Estimates from a network trained on simulations for real and hypothetical materials (not calculations):

With ML-r2SCAN+rVV10 with HSE06 band edges, we obtain for tetragonal boron phosphate (100) covered by rock-salt lithium iodide (100) a valence band offset (LiI relative to BPO4) of 6.08 eV.

With ML-r2SCAN+rVV10 with HSE06 band edges, we obtain for cubic lithium sulfide (110) covered by cubic sodium bromide (110) a valence band offset (NaBr relative to Li2S) of -1.30 eV.

With ML-r2SCAN+rVV10 with HSE06 band edges, we obtain for P-4m2 AlGaAs2(100) [zincblende (110)] on F-43m InP(111)B a valence band offset (AlGaAs2 relative to InP) of 0.11 eV.

Calculations on hexagonal beryllium oxide (0001)A covered by benitoite-type BaTiSi3O9(0001) with ML-r2SCAN+rVV10 with HSE06 band edges yield a valence band offset (BaTiSi3O9 relative to BeO) of 0.77 eV.

With ML-r2SCAN+rVV10 with HSE06 band edges, we obtain for anti-Ruddlesden-Popper Ca4P2O(001) covered by hexagonal boron nitride (0001) a valence band offset (BN relative to Ca4P2O) of -3.04 eV.

Calculations on hexagonal lanthanum fluoride selenide (10-10) covered by cubic scandium fluoride (110) with ML-r2SCAN+rVV10 with HSE06 band edges yield a valence band offset (ScF3 relative to LaSeF) of -4.95 eV.

Calculations on F-43m YNiSb(110) on I41/amd ZrSiO4(100) with ML-r2SCAN+rVV10 with HSE06 band edges yield a valence band offset (YNiSb relative to ZrSiO4) of 4.79 eV.

Calculations on rhombohedral Ga7Te10(01-12) covered by trigonal CaZn2As2(10-11) with ML-r2SCAN+rVV10 with HSE06 band edges yield a valence band offset (CaZn2As2 relative to Ga7Te10) of 0.70 eV.

Calculations on orthorhombic tetraindium triselenide (010) covered by tetragonal AgIn5Se8(001) with ML-r2SCAN+rVV10 with HSE06 band edges yield a valence band offset (AgIn5Se8 relative to In4Se3) of -1.17 eV.

Calculations on monoclinic bismuth oxide (010) covered by chalcopyrite magnesium germanium phosphide (001) with ML-r2SCAN+rVV10 with HSE06 band edges yield a valence band offset (MgGeP2 relative to Bi2O3) of 1.08 eV.

With ML-r2SCAN+rVV10 with HSE06 band edges, we obtain for P63/m Si3N4(11-20) on P4mm BaTiO3(210) a valence band offset (Si3N4 relative to BaTiO3) of 0.73 eV.

Calculations on R-3m NaYS2(0001) on F-43m CdTe(110) with ML-r2SCAN+rVV10 with HSE06 band edges yield a valence band offset (NaYS2 relative to CdTe) of 0.49 eV.

Calculations on Ia-3 Sc2O3(100) on Cc Ga2Se3(010) with ML-r2SCAN+rVV10 with HSE06 band edges yield a valence band offset (Sc2O3 relative to Ga2Se3) of -2.53 eV.

Calculations on Cmc21 Rb2Se3(010) on I4/mmm Ca2ZnN2(001) with ML-r2SCAN+rVV10 with HSE06 band edges yield a valence band offset (Rb2Se3 relative to Ca2ZnN2) of -1.15 eV.

With ML-r2SCAN+rVV10 with HSE06 band edges, we obtain for cubic MgSe2(100) covered by monoclinic lanthanum disilicate (011) a valence band offset (La2Si2O7 relative to MgSe2) of -1.51 eV.

With ML-r2SCAN+rVV10 with HSE06 band edges, we obtain for cubic calcium oxide (100) covered by spinel magnesium orthogermanate (110) a valence band offset (Mg2GeO4 relative to CaO) of -1.62 eV.

Calculations on tetragonal CZTSe(100) covered by hexagonal tungsten diselenide (0001) with ML-r2SCAN+rVV10 with HSE06 band edges yield a valence band offset (WSe2 relative to Cu2ZnSnSe4) of 0.59 eV.

Calculations on Fm-3m Ar(110) on F-43m GaAs(110) with ML-r2SCAN+rVV10 with HSE06 band edges yield a valence band offset (Ar relative to GaAs) of -5.91 eV.

Calculations on trigonal CaZn2P2(0001) covered by cubic cadmium telluride (110) with ML-r2SCAN+rVV10 with HSE06 band edges yield a valence band offset (CdTe relative to CaZn2P2) of -0.56 eV.

Calculations on Cm InGa3N4(010) [wurtzite (11-20)] on P-4m2 AlInP2(100) [zincblende (110)] with ML-r2SCAN+rVV10 with HSE06 band edges yield a valence band offset (InGa3N4 relative to AlInP2) of -0.78 eV.

Calculations on tetragonal copper indium sulfide (110) covered by rhombohedral KPrS2(10-11) with ML-r2SCAN+rVV10 with HSE06 band edges (remark: 4f levels left out) yield a valence band offset (KPrS2 relative to CuInS2) of -0.86 eV.

With ML-r2SCAN+rVV10 with HSE06 band edges, we obtain for P42/mbc PdSe(100) on F-43m InP(100) a valence band offset (PdSe relative to InP) of 0.04 eV.

With ML-r2SCAN+rVV10 with HSE06 band edges, we obtain for pyrite-type platinum diarsenide (100) covered by rock-salt lithium fluoride (100) a valence band offset (LiF relative to PtAs2) of -4.04 eV.

With ML-r2SCAN+rVV10 with HSE06 band edges, we obtain for cubic zinc selenide (110) covered by trigonal BaMg2Bi2(10-11) a valence band offset (BaMg2Bi2 relative to ZnSe) of 1.84 eV.